Machine-learning estimates, not calculations

The As_Si-Nb_C pair in 4H-SiC was studied in ML-predicted HSE06 (remark: shallow levels aren't counted), where its +1/0 level relative to the VBM equals 2.36 eV.
Within ML-HSE06, a single F atom replacing O and the Cl_i defect on neighbouring sites in rutile SnO2 (remark: shallow levels aren't counted) is found to have a ε(+2/0) above the valence band maximum of 2.79 eV.
The Ga_Si-Na_Si complex in zircon-type HfSiO4 was studied in estimated HSE06 (remark: shallow levels aren't counted), where its E(+2/+1) − E_VBM equals 0.21 eV.
A complex of the As-on-O substitution and Ta at a site normally held by Hf at nearest-neighbour separation in o-HfO2 [Pca21] was studied in ML-predicted HSE06 (remark: shallow levels aren't counted), where its ε(-2/-3) − E_V equals 5.41 eV.